Output of a DFT surrogate for known or invented materials (not simulated directly).

We ran ML-r²SCAN on La2Rh3Zn6 in P-62m and found that its min. plasma freq. is 3.30 eV.
We ran ML-r²SCAN on Mo4NiSnC2 in P-6m2 and found that its min. plasma freq. is 2.34 eV.
We ran ML-r²SCAN on orthorhombic HfCu₂B in Cmcm and found that its min. plasma freq. is 3.23 eV.
We ran ML-r²SCAN on orthorhombic Zn₅RuHf₆ in Cmmm and found that its min. plasma freq. is 1.54 eV.